Neural-network predictions for real and hypothetical materials (not simulated directly):

We ran ML-r2SCAN on Na₅US₅ [C2/m, no. 12] and found that its mean electron effective mass is 8.5 m_e.